BaMoO₄ (I-4) by ML-r2SCAN → mass density 4.30 g/cm3
B₃NdO₆ (R-3) by ML-HSE06 → mass density 3.89 g/cm3
YScO3 (Pnma) by ML-HSE06 → mass density 4.97 g/cm3
Y₄Ti₃O₁₂ (R-3) by ML-HSEsol → mass density 5.29 g/cm3